Rough figures, taken from calculations and perturbed at random

Calculations on a P–S defect pair (P$_\text{C}$–S$_\text{C}$) in 4H-SiC with approximate HSE yield a pair binding energy for P$_\text{C}$ (q = +1) + S$_\text{C}$ (q = +2) -> (P$_\text{C}$–S$_\text{C}$) (q = +3) (positive = bound) of -1.47 eV.
Calculations on an Ag–Mg defect pair (Ag$_\text{Zn}$–Mg$_\text{Zn}$) in B4 ZnO with approximate HSE yield a (-/0) level relative to the valence band maximum of 0.96 eV.
Calculations on a Hf–vacancy defect pair (Hf$_\text{Al}$–V$_\text{Al}$) in wurtzite AlN (space group P6$_{3}$mc) with approximate HSE yield a (-/0) level relative to the valence band maximum of 2.12 eV.
With approximate HSE, we obtain for a Sn–O defect pair (Sn$_\text{In}$–O$_\text{i}$) in monoclinic ZnGaInO$_{4}$ (space group P2/m) (atomically ordered alloy) a pair binding energy for E$_{F}$ at midgap (positive = bound) of 0.76 eV.
Calculations on interstitial Si diffusion in hexagonal GaN (space group P6$_{3}$mc) (wurtzite, q=+4) with approximate HSE (remark: In r2SCAN another form that isn't compact lies up to 0.1 eV below the one that the barrier counts from) yield a migration barrier in the (0 0 1) plane of 1.69 eV.
With approximate HSE, we obtain for In migration by the interstitial mechanism in ZrO2 (space group P21/c) (monoclinic, charge +3) a migration barrier in the ($\bar{1}$ 0 2) plane of 1.97 eV.
With approximate r²SCAN, we obtain for interstitial Ca diffusion in tetragonal ZrSiO$_{4}$ (space group I4$_{1}$/amd) (zircon-type, q=+2) a migration barrier along [0 0 1] of 0.13 eV.
Calculations on interstitial F diffusion in rhombohedral Al$_{2}$O$_{3}$ (space group R$\bar{3}$c) (corundum, q=-1) with approximate HSE yield a 3D migration energy barrier E$_{m}$ of 2.09 eV.